Estimated by a model fitted to DFT

ML-estimated HSE06 predicts that Na substituting for Hf next to a Li_i interstitial in monoclinic HfO2 (remark: shallow levels aren't counted) has a transition level above valence band (+1/0) of 0.56 eV.